Task: estimate the ML-r²SCAN result for the gallium telluride Ga7Te in Fm-3m.
Answer: C_abs/V of a small sphere in water (400–700 nm) 4.45 μm²/μm³

Q: What does ML-r²SCAN give for the Ca-Mg-Bi compound CaMg5Bi in P4/mmm?
A: The ρλ figure of merit along the worst transport axis is 20.4 ×10⁻¹⁶ Ω m².

Task: estimate the ML-r2SCAN+SOC result for Y2SeS2 in Cmc21.
Answer: r2SCAN band gap with spin-orbit coupling 1.81 eV

Q: What does ML-r2SCAN+SOC give for Si3Ge4O in P2_1/c?
A: The conduction band spin splitting parameter αc is 0.0000 eV Å.

Task: estimate the ML-r2SCAN with HSE06's shift result for amorphous Bi45B28As27 oxide (remark: a learned potential made the glass; this method failed a lab check).
Answer: optical constant n at 633 nm 2.069

Task: estimate the ML-r²SCAN result for Ta6W3Re in P21/m.
Answer: ρλ figure of merit along the worst transport axis 11.8 ×10⁻¹⁶ Ω m²

Task: estimate the ML-r²SCAN result for the Au-Al-Sn compound Au5Al2Sn in I4/mcm.
Answer: total DOS at the Fermi energy calculated with SOC 0.284 per eV per atom

Q: What does ML-r²SCAN give for the Mg-Ni-Al compound MgNiAl9 in P6_3/mmc?
A: The ρλ figure of merit along the worst transport axis is 15.9 ×10⁻¹⁶ Ω m².

Q: What does ML-r2SCAN+rVV10 with HSE06 band edges give for dicalcium stannide (100) contacted by palladium (110) (remark: this method failed a lab check)?
A: The φBp is 0.03 eV.

Task: estimate the ML-r²SCAN result for the Zr-Cu-Pt-W compound ZrCu2Pt3W3 in Pnma.
Answer: volumetric mass density 16.4 g/cm^3

Q: What does ML-r2SCAN+rVV10 give for non-crystalline HfOxNy (N/(N+O) = 0.18) (remark: a learned potential made the glass)?
A: The mean bond length is 2.120 Å.

Task: estimate the ML-r²SCAN result for Sc7As3Se10 in Pnma.
Answer: C44 36.9 GPa

Q: What does ML-r2SCAN+U give for Sr6LaFe6Ni2SbO21 in P-1?
A: The Debye temperature TD is 508 K.

Q: What does ML-r²SCAN give for the calcium beryllium zirconium sulfide Ca2BeZrS5 in Cmc2_1?
A: The C66 is 37.8 GPa.

Task: estimate the ML-r2SCAN shifted to the HSE06 gap result for Y3O2(SO4) in Cmc21.
Answer: direct absorption edge (α = 10 μm⁻¹) 3.44 eV

Q: What does ML-r2SCAN+rVV10 give for the lanthanum indium telluride La4InTe3 in Cmmm?
A: The real part ε1 of the complex permittivity for 633 nm light is 1.0.